Surrogate-model predictions

## monoclinic HfO2, Si_Hf-Ni_i pair
ML-estimated HSE06 results
remark: shallow levels aren't counted
E(+2/+1) − E_VBM: 2.28 eV

## 4H-SiC, O-on-C substitution with the S-on-Si substitution as its nearest neighbour
ML-estimated HSE06 results
remark: shallow levels aren't counted
thermodynamic +1/0 level above the valence band: 2.38 eV

## beta-Ga2O3 [C2/m], Cd on Ga's site next to Si on Ga's site
ML-HSE06 results
remark: shallow levels aren't counted
+1/0 thermodynamic level (from VBM): 0.64 eV

## β-Si3N4, iodine at a nitrogen site next to a silicon vacancy
ML-HSE06 results
remark: shallow levels aren't counted
position of the 0/-2 level above the VBM: 3.17 eV

## α-quartz SiO2, complex of C at an O site and a Li_i interstitial
ML-HSE06 results
remark: shallow levels aren't counted
transition level above valence band (+2/+1): 1.26 eV

## crystalline InGaZnO4, with Ga and Zn ordered in rows, Be on In's site next to Na on Ga's site
ML-estimated HSE06 results
remark: shallow levels aren't counted
E(-1/-2) − E_VBM: 1.36 eV

## α-Al2O3, Ta occupying one Al site in the first coordination shell of interstitial Cu
ML-predicted HSE06 results
remark: shallow levels aren't counted
transition level above valence band (+3/+2): 4.12 eV

## hexagonal La2O3 [P-3m1], C_O-N_O complex
surrogate HSE06 results
remark: shallow levels aren't counted
+3/+1 level, VBM-referenced: 3.15 eV

## HfZrO4 [Pc], Zn on the Hf sublattice and the K_i defect side by side, an ordered alloy
surrogate HSE06 results
remark: shallow levels aren't counted
thermodynamic -1/-3 level above the valence band: 5.32 eV

## monoclinic ZrO2 [P21/c], C substituting for O paired with a W_Zr substitution
ML-estimated HSE06 results
remark: shallow levels aren't counted
position of the -1/-2 level above the VBM: 4.67 eV

## diamond (C), B on C's site next to Zn on C's site
estimated HSE06 results
remark: shallow levels aren't counted
transition level above valence band (0/-1): 1.6 eV